Q: What does ML-DFT-r2SCAN give for Ba3SrMg [C2/m]?
A: The formation energy is 0.01 eV/atom.

Task: estimate the ML-DFT-r2SCAN result for AuZn2InSb8 [P21] (temperature: 300).
Answer: mean lattice thermal conductivity with one isotope of each element at 300 K by the Boltzmann equation in r2SCAN 2.05 W/(m K)

Q: What does ML-r2SCAN+rVV10 with HSE06 band edges give for Zr(0001) on WO3(001) (monoclinic tungsten trioxide structure)?
A: The electron barrier is 0.06 eV.

Q: What does ML-DFT-r2SCAN give for VSrAgO4 [C2, #5]?
A: The hole mass is 2.55 m_e.

Task: estimate the ML-r2SCAN with HSE06 band edges result for O-terminated diamond(110) contacted by V3Si (remark: this method failed a lab check).
Answer: electron barrier 3.28 eV

Q: What does ML-DFT-r2SCAN give for La6Al12Zn2Ag12Ge3Pd9 [P-4m2, #115]?
A: The plasma frequency is 4.14 eV.

Task: estimate the ML-DFT-r2SCAN result for Ti78Zr22 metallic glass (remark: a learned potential made the glass).
Answer: formation energy 0.13 eV/atom

Q: What does ML-DFT-r2SCAN give for ZnCaF4 [P21/c, #14]?
A: The hole mass is 4.8 m_e.

Task: estimate the ML-DFT-r2SCAN result for VNbZr3B4C2 [C2/m, #12].
Answer: plasma frequency 3.19 eV

Q: What does ML-DFT-r2SCAN give for the HfO2–Ru3Sr interface, with 4.5 interfacial O atoms per nm² (remark: a learned potential made the glass)?
A: The unrelaxed work of separation is 2.76 J/m².

Task: estimate the ML-r2SCAN with HSE06 band edges result for Se on As's site in TaAsO5 [P21/c] (in the growth that favours it most) (remark: further charges may be stable).
Answer: formation energy with Fermi level in mid gap 0.53 eV

Q: What does ML-DFT-r2SCAN give for Ge and Sn on each other's sites in Mg2SnGeN4 [Pmn21] (charge: 0)?
A: The energy to exchange two nearby atoms is 0.21 eV.

Task: estimate the ML-DFT-r2SCAN result for Ag and Zr on each other's sites in Zr4AgO3 [P63/mmc] (charge: 0).
Answer: energy to exchange two nearby atoms 2.14 eV

Task: estimate the ML-r2SCAN+rVV10 result for VTa2Se4 [C2/m, #12].
Answer: predicted band gap 0.00 eV

Q: What does ML-DD-RSH-CAM give for interstitial H in Cs3RbAu4 [Pmmm] (remark: further charges may be stable)?
A: The transition level above valence band (+1/0) is 1.27 eV.

Task: estimate the ML model of a dielectric-dependent hybrid + SOC result for the interface of SrxPb1−xHfO3 (x = 0.5) with LaGaxIn1−xO3 (x = 0.5) (substrate: SrZrO3(001)) (remark: this method failed a lab check).
Answer: electron barrier from the first layer into the second 0.08 eV

Task: estimate the ML-r2SCAN+rVV10 result for GaCd3Sb8Co2Br16 [P3m1, #156].
Answer: shear modulus 7.9 GPa

Task: estimate the ML-r2SCAN with HSE06 band edges result for vanadium on the strontium site in strontium metavanadate (SrV2O6) [P21/c, #14] (in the growth that favours it most) (remark: further charges may be stable).
Answer: formation energy with Fermi level in mid gap 0.00 eV

Q: What does ML-r2SCAN+rVV10 give for a-YSiOxNy (Y:Si = 71:29, O:N = 21:79) (remark: a learned potential made the glass)?
A: The formation energy is -2.02 eV/atom.

Task: estimate the ML-DFT-HSE06 result for interstitial Bi in Ca3(BiO3)2 [R-3c] (remark: further charges may be stable).
Answer: transition level above valence band (0/-1) 2.55 eV

Task: estimate the ML-DFT-r2SCAN result for Sc4CaS7 [Cm, #8].
Answer: electronic permittivity 7.05

Task: estimate the ML-DFT-r2SCAN result for LuBi3O6 [R-3] (remark: without LO-TO splitting).
Answer: highest zone-center phonon 624 cm-1

Task: estimate the ML-r2SCAN+rVV10 result for Co35Si3Ni7Mo5 [Cmcm, #63].
Answer: bulk modulus 229 GPa

Q: What does ML-r2SCAN+U+rVV10 give for La2AgTe4 [R-3m, #166]?
A: The bulk modulus is 34.8 GPa.

Task: estimate the ML-r2SCAN+rVV10 result for Cu2KPSe4 [P213, #198].
Answer: predicted band gap 1.49 eV

Q: What does ML-r2SCAN+rVV10 give for trigonal SrZn2P2(10-11) covered by trigonal BaMg2P2(10-11) (remark: this method failed a lab check)?
A: The work of separation is 0.89 J/m².

Q: What does ML-DFT-r2SCAN give for LaRhGe2 [Pm-3m]?
A: The formation energy is -0.84 eV/atom.

Task: estimate the ML-DFT-r2SCAN result for InMg3Ba2Ge4 [P-4m2, #115].
Answer: plasma frequency 4.33 eV

Q: What does ML-r2SCAN+rVV10 give for Y2ZrGeO6 [P2/c]?
A: The predicted band gap is 2.58 eV.

Q: What does ML-DFT-r2SCAN give for NbTa4C5 [P63/mmc, #194]?
A: The formation energy is -0.66 eV/atom.

Task: estimate the ML-RPBE result for the (110) surface of LiLa2Re2 [P4/mbm].
Answer: adsorption energy of NH by RPBE -1.03 eV

Q: What does ML-HSE06 + SOC give for the interface of In0.5625Ga0.4375As0.75Sb0.25 with InAs1−xPx (x = 0.3125) (substrate: InP(001)) (remark: this method failed a lab check)?
A: The hole barrier from the first layer into the second is 0.36 eV.